Hf-doped TeO<sub>2</sub> glass (13 cation % Hf)
functional: ML-r2SCAN+rVV10
remark: a learned potential made the glass
ρ: 5.9 g/cc

amorphous In38Sn25Ga20Zn17 oxide
functional: ML-r2SCAN+rVV10
remark: a learned potential made the glass
ρ: 6.4 g/cc

Zr<sub>21.4</sub>Al<sub>16.8</sub>O<sub>49.4</sub>N<sub>12.4</sub> glass
functional: ML-r2SCAN+rVV10
remark: a learned potential made the glass
ρ: 4.7 g/cc

S-Ga-Sb glass (8 at.% Ga and 4 at.% Sb, balance S)
functional: ML-r2SCAN+rVV10
remark: a learned potential made the glass
ρ: 2.4 g/cc

Si-P-Mg glass (30 at.% P and 27 at.% Mg, balance Si)
functional: ML-r2SCAN+rVV10
remark: a learned potential made the glass
ρ: 2.9 g/cc

amorphous Ti54Nb46 oxide
functional: ML-r2SCAN+rVV10
remark: a learned potential made the glass
ρ: 4.2 g/cc

amorphous Ga65Nb22B7Bi6 oxide
functional: ML-r2SCAN+rVV10
remark: a learned potential made the glass
ρ: 5.0 g/cc

amorphous As24Se62Te14
functional: ML-r2SCAN+rVV10
remark: a learned potential made the glass
ρ: 4.6 g/cc